Estimated by a model fitted to DFT

formula, symmetry, case, functional, remark, result
quartz-type GeO2, -, Ge vacancy next to a Cl atom at an interstitial site, ML-estimated HSE06, -, binding energy (positive if they attract) (v_Ge(-2) + Cl_i(0) → v_Ge–Cl_i(-2)) 3.53 eV
bixbyite In2O3, Ia-3, N substituting for O next to a Li_i interstitial, estimated HSE06, -, E_B (neutral) 1.19 eV
monoclinic ZrO2, -, 1NN complex of Ta substituting for Zr with interstitial Mn, ML-HSE06, shallow levels aren't counted, +2/+1 ionization level above the VBM 3.29 eV
wurtzite AlN, P63mc, N interstitial beside a H atom at an interstitial site, estimated HSE06, shallow levels aren't counted, -2/-4 ionization level above the VBM 5.58 eV
monoclinic HfO2, P21/c, nearest-neighbour configuration of a single K interstitial and the Mn-on-Hf substitution, ML-estimated HSE06, -, binding energy (positive if they attract) (between neutral defects) 4.51 eV
zinc-blende GaAs, -, sodium atom at an interstitial site beside a sulfur atom occupying an arsenic site, ML-HSE06, -, pair binding energy (S_As(+1) + Na_i(+1) → S_As–Na_i(+2)) -0.42 eV
α-GaN, -, Si_Ga-Na_i pair, surrogate HSE06, -, binding energy (attraction positive) for Si_Ga(+1) + Na_i(+1) → Si_Ga–Na_i(+2) -0.49 eV
α-Al2O3, R-3c, Br on O's site next to Fe on Al's site, ML-estimated HSE06, -, pair binding energy (Br_O(+1) + Fe_Al(-2) → Br_O–Fe_Al(-1)) 1.85 eV
zinc-blende ZnSe, F-43m, single Lu atom replacing Zn and a vacancy on the Zn sublattice side by side, ML-predicted HSE06, -, pair binding energy (Lu_Zn(+1) + v_Zn(-2) → Lu_Zn–v_Zn(-1)) 0.94 eV
CdTe, -, "interstitially diffusing Au in the +3 charge state, zinc-blende", ML-predicted r2SCAN, -, hopping barrier for long-range diffusion 0.94 eV
CaF2, -, "+3 state of interstitially diffusing Ga, fluorite-type", estimated r2SCAN, -, migration energy 1.93 eV
MgO, Fm-3m, scandium on the magnesium site next to tellurium substituting for oxygen, ML-predicted HSE06, shallow levels aren't counted, CBM-referenced depth of ε(+5/+4) 6.54 eV
hexagonal La2O3, -, Hf at a La site beside substitutional Ga on the La sublattice, estimated HSE06, -, binding energy (positive if they attract) (Fermi level at the conduction band's bottom) 0.3 eV
wurtzite ZnO, P63mc, F_O substitutional defect directly beside the P_O substitutional defect, surrogate HSE06, -, binding energy evaluated at mid-gap 0.39 eV
ZnTe, F-43m, "interstitial Sn atom [0], zinc-blende", ML-estimated HSE06, -, migration barrier 0.68 eV
3C-SiC, -, N interstitial with charge +3, ML-r2SCAN, -, migration barrier 2.5 eV